# Learned estimates of DFT results for known or invented materials (not calculations)

We ran ML-r2SCAN on amorphous La53Ta43Ge4 oxide (remark: a learned potential made the glass) and found that its static relative permittivity is 20.9.
We ran ML-r2SCAN on amorphous Ti35Zr34Mo31 oxide (remark: a learned potential made the glass) and found that its static relative permittivity is 21.0.
We ran ML-r2SCAN with HSE06 band edges on the point defect Mg(Al) in AlAsO4 (space group I41/amd) (growth conditions most conducive to defect formation) (remark: further charges may be stable) and found that its defect formation enthalpy with the Fermi energy at midgap is 0.61 eV.
When La2ZrNiSn2Al3 (space group C2) is calculated with ML-r2SCAN, the G-modulus is 48.6 GPa.
When MgCd2Si3F18(11-20) (space group P-31c) (from the bulk band edges) is calculated with ML-HSE06, the ionization potential (IP) is 11.83 eV.
When the point defect Zn(Ba) in CuBaInS3 (space group Cm) is calculated with ML-r2SCAN with HSE06 band edges (remark: further charges may be stable), the acceptor ionization energy (-/0) is 1.50 eV.
We ran ML-r2SCAN+rVV10 with HSE06 band edges on N on O's site in C16H12K2O6 (space group P21/c) (remark: further charges may be stable) and found that its (0/+) charge transition level above the VBM is 0.38 eV.
We ran an ML model of a dielectric-dependent hybrid+SOC on the interface of PbZr0.25Hf0.75O3 with CaSnO3 (substrate: LaSc0.25In0.75O3(001)) (remark: this method failed a lab check) and found that its valence band step from CaSnO3 to PbZr0.25Hf0.75O3 is 1.33 eV.